Approximate values from a learned model for real and hypothetical materials (not first-principles results).

Compound	Method	GB segregation free energy [eV]
nitrogen in aluminum at 450 K	ML-r2SCAN	-0.4
lanthanum in nickel at 450 K	ML-r2SCAN	-2.2